an I4/mmm SrO$_{2}$ (001)/P4$_{2}$/nmc HfO$_{2}$ (001) junction was studied in ML-r²SCAN+rVV10, where its shortest nearest-neighbor distance across the interface equals 2.31 angstrom.